# Learned estimates of DFT results for real and hypothetical materials (not calculations)

Crystal, Space group, Theory, Effective mass of electrons [m_e]
Rb5NbS4Br2, No. 38, ML-r2SCAN+rVV10, 2.15
ScRhCl6, No. 5, ML-r2SCAN+rVV10, 3.5
Li2(PH3)8Te2, No. 2, ML-r2SCAN+rVV10, 1.12
FrK2PtBrCl8, No. 1, ML-r2SCAN+rVV10, 2.63
Li7CaMn10Tl14O32, R-3m, ML-r2SCAN+U, 0.99
CaGeSeO6, No. 149, ML-DFT (r2SCAN), 0.60
CaAg4PbO4, No. 15, ML-DFT (r2SCAN), 0.87
CoMn2SiO4, Cm, ML-r2SCAN+U, 0.62
LaSCl, No. 62, ML-r2SCAN+rVV10, 0.83
CaGe5Br12, C2/m, ML-r2SCAN+rVV10, 0.49
Ca3La4Si2Au2O16, No. 139, ML-DFT (r2SCAN), 1.37
BaCaSc2F10, No. 139, ML-DFT (r2SCAN), 6.7